BaTi(PO4)2 (P-3m1, No. 164)
functional: ML-DFT-r2SCAN
r2SCAN high-frequency relative permittivity: 3.35

Al3In3Ga2P8 (Pmc21), Al on Ga's site, in the growth that favours it most
functional: ML-r²SCAN with HSE06 band edges
remark: further charges may be stable
defect formation energy E^f for a mid-gap Fermi level: -0.08 eV

PbS(111) [Fm-3m] covered by In(001) [I4/mmm]
functional: ML-r²SCAN+rVV10
remark: this method failed a lab check
work of separation: 0.48 J m-2

In3Ca on an Al2O3 substrate
functional: ML-DFT-r2SCAN
remark: a learned potential made the glass; this method failed a lab check
gate electrode EWF: 3.44 eV

Cs2Y3BTe4N2 (R-3m)
functional: ML-DFT-r2SCAN
E_form: -1.55 eV/atom

In2O3(110) [Ia-3] covered by MnIr(101) [P4/mmm]
functional: ML-r²SCAN+rVV10
remark: this method failed a lab check
work of separation: 2.17 J m-2

Zn2GeZrP4(102) surface (I-4, No. 82)
functional: ML-r²SCAN+rVV10
surface energy γ: 0.94 J m-2

RbCuI2 (I-42d, No. 122), point defect Te_I
functional: an ML model of the study of a defect (r²SCAN, against HSE06's band edges)
remark: further charges may be stable
defect formation energy at mid-gap under the most favorable growth conditions: 0.55 eV

Pd(100) [Fm-3m] contact to SrMg2N2(0001) [P-3m1]
functional: ML-r²SCAN+rVV10 with HSE06 band edges
remark: this method failed a lab check
n-type Schottky barrier height: 2.06 eV

Be5O2N2 (Pbam)
functional: ML-DFT-r2SCAN
electron effective mass: 0.55 m_e

K11Bi5O12 (Cm)
functional: ML-DFT-HSE06
estimated bandgap energy: 2.00 eV

Ba3WP4 (Pbca)
functional: ML-DFT-r2SCAN
estimated bandgap energy: 1.02 eV